# ML estimates for real and hypothetical materials (not first-principles results)

compound & space group & functional & remark & predicted band gap Eg [eV] \\
\hline
RbK2Ho(AsO4)2 & P-3m1, No. 164 & ML-HSE06 & 4f levels left out & 5.9 \\
CuCd2InS4 & I-4, No. 82 & ML-HSE06 & - & 1.5 \\
K2RuO4 & Pnma, No. 62 & ML-HSE06 & - & 2.7 \\
Mn3CrO8 & P63mc & ML-HSE06 & - & 1.7 \\
Al4Cd3Ga2S12 & Pnnm & ML-DD-RSH-CAM with spin-orbit coupling & - & 4.1 \\
In2SeTe2 & R-3m, No. 166 & ML-G0W0 with spin-orbit coupling & - & 0.4 \\
Rb8NaYZr3Sb4As4 & C2, No. 5 & ML-HSE06 & - & 1.2 \\
TlTeI & Pmn21 & ML-HSE06 & - & 1.5 \\
AgFe2BTe4 & I-42m, No. 121 & ML-HSE06 & - & 1.6 \\
C8H16HgCoN12S8 & I-4 & ML-HSE06 & - & 3.5 \\
PbTa2O6 & Pm, No. 6 & ML-HSE06 & - & 4.0 \\
Si16H12FNO3 & P-1 & ML-HSE06 & - & 2.6 \\